Machine-learning estimates, not calculations

Within ML-estimated r2SCAN+rVV10, Pm-3m TmMg(110) on Im-3m Nb(100) is found to have a work of interfacial separation of 2.9 J/m^2.

Within ML-estimated r2SCAN+rVV10, Fm-3m Ca(100) on Cmc21 Bi2GeO5(100) (remark: this method failed a lab check: work of separation) is found to have a work of interfacial separation of 2.8 J/m^2.

Within ML-estimated r2SCAN+rVV10, the palmierite-type Sr3V2O8(0001)/hexagonal InN(11-20) interface is found to have a work of interfacial separation of 0.9 J/m^2.

P21212 Pd7Se4(010) on P63/mcm Nb5N6(10-12) was studied in ML-estimated r2SCAN+rVV10, where its work of interfacial separation equals 2.2 J/m^2.

the tetragonal Dy2O2Te(103)/hexagonal PrBr3(10-11) interface was studied in ML-estimated r2SCAN+rVV10, where its work of interfacial separation equals 0.5 J/m^2.

the cubic PtAl(100)/hexagonal HfB2(10-11) interface was studied in ML-estimated r2SCAN+rVV10, where its work of interfacial separation equals 3 J/m^2.

Within ML-estimated r2SCAN+rVV10, the orthorhombic NiSi(001)/trigonal CdAs2O6(10-10) interface (remark: this method failed a lab check: work of separation) is found to have a work of interfacial separation of 3.6 J/m^2.

Within ML-estimated r2SCAN+rVV10, the body-centered cubic Li(100)/quartz-type AlAsO4(01-12) interface (remark: this method failed a lab check: work of separation) is found to have a work of interfacial separation of 3 J/m^2.

Within ML-estimated r2SCAN+rVV10, the CsCl-type ErMg(100)/trigonal Hf2N2S(0001) interface (remark: this method failed a lab check: work of separation) is found to have a work of interfacial separation of 2.6 J/m^2.

Within ML-estimated r2SCAN+rVV10, the tetragonal K2PdCl4(100)/rhombohedral NaYS2(0001) interface is found to have a work of interfacial separation of 0.7 J/m^2.

the cubic Laves phase MgCu2(110)/cubic CaSe(100) interface was studied in ML-estimated r2SCAN+rVV10 (remark: this method failed a lab check: work of separation), where its work of interfacial separation equals 1.1 J/m^2.

Within ML-estimated r2SCAN+rVV10, the cubic LaMg(111)/trigonal MgCl2(0001) interface (remark: this method failed a lab check: work of separation) is found to have a work of interfacial separation of 0.3 J/m^2.